Predictions of a model fitted to DFT for known or invented materials.

[ML-DFT (r2SCAN)] beryllium molybdenum oxide (BeMoO4) in P3121, (10-12) slab: IP = 8.2 eV
[ML-DFT (r2SCAN)] (001) ordered Zn0.5Cd0.5Sb surface in P21/c: IP = 4.6 eV
[ML-r²SCAN+rVV10] (001) NbS2I2 surface in C2/m: IP = 5.5 eV
[ML-DFT (r2SCAN)] (001) CaSiN2 surface in P21: IP = 4.2 eV
[ML-DFT (r2SCAN)] (001) CdGe6Te7 surface in I4/m: IP = 4.7 eV
[ML-DFT (r2SCAN)] CeFe(O2)2 in C2/m, (100) surface: IP = 6.8 eV
[ML-DFT (r2SCAN)] Ba5CaMg2Si4O16 in P2/c, (001) surface: IP = 5.3 eV
[ML-DFT (r2SCAN)] tin oxide (SnO2) in Pnma, (111) slab: IP = 7.7 eV
[ML-DFT (r2SCAN)] Ca3Hf2O7 in I4/mmm, (001) surface: IP = 5.0 eV
[ML-DFT (r2SCAN)] (100) ordered Mg0.5Hg0.25Cd0.25Se surface in P21/m: IP = 6.1 eV
[ML-DFT (r2SCAN)] (010) CaSiO3 surface in Pbca: IP = 6.0 eV
[ML-DFT (r2SCAN)] (10-1) Li3Sc2Ti6BiO19 surface in P21/c: IP = 6.8 eV
[ML-r²SCAN+rVV10] (010) C6H8Na2O11S2 surface in P-1: IP = 6.0 eV
[ML-DFT (r2SCAN)] strontium neodymium gallium oxide (SrNd2Ga2O7) in Cmcm, (131) slab (remark: 4f levels left out): IP = 5.9 eV
[ML-DFT (r2SCAN)] holmium scandium telluride (Ho3ScTe6) in R-3, (21-34) slab (remark: 4f levels left out): IP = 5.3 eV
[ML-DFT (r2SCAN)] SmSeF in P63/mmc, (10-10) surface (remark: 4f levels left out): IP = 5.7 eV
[ML-DFT (r2SCAN)] sodium indium sulfide (Na3InS3) in C2/c, (001) slab: IP = 5.0 eV
[ML-DFT (r2SCAN)] (001) YBiGaAlO6 surface in P21: IP = 5.7 eV
[ML-DFT (r2SCAN)] (11-1) Ba8Sb4O17 surface in Cm: IP = 3.6 eV
[ML-r²SCAN+rVV10] Rb2MgSnTe4 in C2/c, (001) surface: IP = 4.8 eV
[ML-DFT (r2SCAN)] barium hafnium nitride (BaHfN2) in I41/amd, (100) slab: IP = 2.6 eV
[ML-r²SCAN+rVV10] rubidium zirconium oxide (Rb2Zr4O9) in R-3m, (0001) slab: IP = 4.3 eV
[ML-r²SCAN+rVV10] RaS in P213, (100) surface: IP = 4.1 eV
[ML-DFT (r2SCAN)] BaPd2Se3 in C2/c, (110) surface: IP = 4.4 eV
[ML-DFT (r2SCAN)] (110) ZnGeAs2 surface in I-42d: IP = 5.2 eV
[ML-DFT (r2SCAN)] Tb2CO5 in P21/c, (102) surface (remark: 4f levels left out): IP = 6.4 eV
[ML-DFT (r2SCAN)] potassium cerium uranium sulfide (K3CeU2S6) in C2/m, (100) slab: IP = 2.0 eV
[ML-r²SCAN+rVV10] Nd3CuSnS7 in P63, (11-20) surface (remark: 4f levels left out): IP = 4.4 eV
[ML-DFT (r2SCAN)] sodium cadmium niobium oxide (Na8CdNb2O10) in P-1, (010) slab: IP = 3.8 eV
[ML-r²SCAN+rVV10] potassium lithium thorium telluride (KLiThTe3) in Cmcm, (001) slab: IP = 5.0 eV
[ML-DFT (r2SCAN)] (10-1) BaSrBTaO6 surface in P-1: IP = 5.4 eV
[ML-r²SCAN+rVV10] barium telluride (BaTe2) in Pa-3, (100) slab: IP = 4.8 eV